Estimates for ideal, clean interfaces

crystal  theory  remark  ideal work of separation (W_sep) [J/m²]
La2O3(0001) [P-3m1]/CdCl2(0001) [R-3m] stack  ML-estimated r2SCAN+rVV10  -  0.37
SnO2(100) [P4_2/mnm]/OsSi(100) [P2_13] stack  ML-estimated r2SCAN+rVV10  -  2.22
W(110) [Im-3m]/MoSi2(001) [I4/mmm] stack  ML-estimated r2SCAN+rVV10  -  4.74
Pnnm InS(100) on P4mm PbTiO3(100)  ML-estimated r2SCAN+rVV10  -  0.65
Pm-3m LaPb3(110) on Ia-3 Sc2O3(110)  ML-estimated r2SCAN+rVV10  this method failed a lab check: work of separation  1.35
Mg3P2(110) [Ia-3]/CsBr(110) [Pm-3m] stack  ML-estimated r2SCAN+rVV10  -  0.53
ZrAl3(001) [I4/mmm]/Li2Te(111) [Fm-3m] stack  ML-estimated r2SCAN+rVV10  this method failed a lab check: work of separation  0.69
NiAl(110) [Pm-3m]/Ru(0001) [P6_3/mmc] stack  ML-estimated r2SCAN+rVV10  -  4.6
PbSe(100) [Fm-3m]/NaH(100) [Fm-3m] stack  ML-estimated r2SCAN+rVV10  -  0.35
NbRh3(110) [Pm-3m]/SrMg(100) [Pm-3m] stack  ML-estimated r2SCAN+rVV10  -  3.33
WC(10-10) [P-6m2]/V3S(110) [I-42m] stack  ML-estimated r2SCAN+rVV10  -  4.5
Co2FeAl(110) [Fm-3m]/ZrGeTe4(010) [Cmc2_1] stack  ML-estimated r2SCAN+rVV10  this method failed a lab check: work of separation  1.06
RhSi(111) [P2_13]/NdGa2(0001) [P6/mmm] stack  ML-estimated r2SCAN+rVV10  -  3.36
Cmcm ZrTe5(010) on P63/mmc Nb2AlC(0001)  ML-estimated r2SCAN+rVV10  -  2.15
TiSb2(112) [I4/mcm]/Rh2P(110) [Fm-3m] stack  ML-estimated r2SCAN+rVV10  -  2.57
Nb(110) [Im-3m]/Sr2Nb5O9(001) [P4/mmm] stack  ML-estimated r2SCAN+rVV10  -  2.23